Machine-learning estimates, not calculations

With ML-estimated HSE06 hybrid DFT, we obtain for a substitutional C impurity at the Hf site adjacent to a substitutional Li impurity at the Hf site in o-hafnium oxide [Pca21, No. 29] a binding energy (positive if they attract) (C_Hf(-4) + Li_Hf(-3) → C_Hf–Li_Hf(-7)) of -1.09 eV. Calculations on F on O's site next to S on O's site in alpha-Al2O3 [R-3c] with ML-HSE06 hybrid DFT yield a binding energy (positive if they attract) (Fermi level at mid-gap) of 0.27 eV.